Learned estimates of DFT results:

Calculations on a (2 0 -1) slab of LiTa4Se8 (space group #12) with ML-r2SCAN+rVV10 yield a surface energy per unit area of 0.3 J m⁻².

Calculations on MgMn12Al7S (space group #1) with ML-r2SCAN+rVV10 yield an estimated band gap of 0.0 eV.

Calculations on Ni4Re2O11 (space group #150) with ML-r2SCAN+U+rVV10 yield a modulus of elasticity in shear of 30 GPa.

Calculations on the junction between Si0.34375Ge0.65625 and Si0.75Ge0.25 on Si0.5Ge0.5(001) with ML-HSE06 with spin–orbit coupling (remark: this method failed a lab check) yield a conduction band offset Ec(Si0.75Ge0.25) − Ec(Si0.34375Ge0.65625) of -0.3 eV.

Calculations on a (1 0 0) slab of YPO4 (space group #14) with an ML model of the study of adsorption in HSE06 (starting from r2SCAN's structures) yield a ΔE_H* (HSE06) of 1.9 eV.

Calculations on a-P-Cu-Ti (19 at.% Cu and 13 at.% Ti, balance P) with ML-DFT-r2SCAN (remark: a learned potential made the glass) yield a density of 4.2 g/cm^3.

Calculations on amorphous silicon strontium oxide (Si0.77Sr0.23O1.77) with ML-DFT-r2SCAN (remark: a learned potential made the glass) yield an E_form of -3.0 eV atom⁻¹.

With ML-HSE06 with spin–orbit coupling, we obtain for In0.5625Al0.4375As/Hg0.125Cd0.875S0.6875Se0.3125 on InP(001) (remark: this method failed a lab check) a valence band offset Ev(In0.5625Al0.4375As) − Ev(Hg0.125Cd0.875S0.6875Se0.3125) of 0.8 eV.